# Predictions of a model fitted to DFT

When monoclinic ZrTa5C2 (#12) is calculated with ML-r2SCAN, the plasma energy ħω_p is 3.61 eV.
We ran ML-r²SCAN with HSE06 band edges on V3Pd on Ga2AsP(110) (remark: this method failed a lab check) and found that its n-type SBH is 0.98 eV.